tetragonal Ir2TbGe2 [I4/mmm] by ML-DFT-r2SCAN (remark: without LO-TO splitting) → highest zone-center phonon 285 cm-1
monoclinic CoSr5O6 [C2/m] by ML-r2SCAN+U (remark: without LO-TO splitting) → highest zone-center phonon 470 cm-1
orthorhombic AlLa12Ge5 [Immm] by ML-DFT-r2SCAN (remark: without LO-TO splitting) → highest zone-center phonon 178 cm-1
MgAl2Sn2Se10 [C2/m] by ML-r2SCAN+rVV10 (remark: without LO-TO splitting) → highest zone-center phonon 391 cm-1
hexagonal Hg3PSe4I [P63mc] by ML-r2SCAN+rVV10 (remark: without LO-TO splitting) → highest zone-center phonon 436 cm-1
tetragonal CuCaF4 [I4/mcm] by ML-DFT-r2SCAN (remark: without LO-TO splitting) → highest zone-center phonon 512 cm-1
orthorhombic GaCd2F7 [Pnma] by ML-DFT-r2SCAN (remark: without LO-TO splitting) → highest zone-center phonon 580 cm-1
Y6GePt6Se21O2 [Fd-3m] by ML-DFT-r2SCAN (remark: without LO-TO splitting) → highest zone-center phonon 394 cm-1
Be2Hg2I5Cl5 [I41cd] by ML-r2SCANh (remark: without LO-TO splitting) → highest zone-center phonon 643 cm-1
monoclinic Ta5Bi2HgNa2 [Cm] by ML-DFT-r2SCAN (remark: without LO-TO splitting) → highest zone-center phonon 234 cm-1
cubic SbP3N6 [P-43m] by ML-DFT-HSE06 (remark: without LO-TO splitting) → highest zone-center phonon 1338 cm-1
rhombohedral AuBiF6 [R-3] by ML-r2SCAN+U (remark: without LO-TO splitting) → highest zone-center phonon 530 cm-1
langbeinite sulfate of potash magnesia by ML-DFT-HSE06 (remark: without LO-TO splitting) → highest zone-center phonon 1264 cm-1
cubic cobalt monogermanide [P213] by ML-DFT-r2SCAN (remark: without LO-TO splitting) → highest zone-center phonon 298 cm-1
orthorhombic Al3Ta6LuSr3O24 [Pnma] by ML-DFT-r2SCAN (remark: without LO-TO splitting) → highest zone-center phonon 938 cm-1
Ni2GeO4 [I-4] by ML-r2SCAN+U (remark: without LO-TO splitting) → highest zone-center phonon 766 cm-1